ML-DFT (r2SCAN) gives a neutral Sc vacancy in La3Ti5Sc8 in R-3m (Sc-rich) an energy of formation of 1.52 eV.
ML-DFT (r2SCAN) gives a neutral nickel vacancy (VNi) in Ba₅Ni₆In₁₁ in P4/mmm (Ni-rich limit) an energy of formation of 0.21 eV.
ML-DFT (r2SCAN) predicts that a neutral nitrogen vacancy (VN) in Mg₂Mn₃N₅ in P6₃/mmc (N-rich limit) has an energy of formation of 0.43 eV.
ML-DFT (r2SCAN) gives a neutral oxygen vacancy (VO) in Ba₃BiO₄ in C2/m (O-rich limit) an energy of formation of 3.61 eV.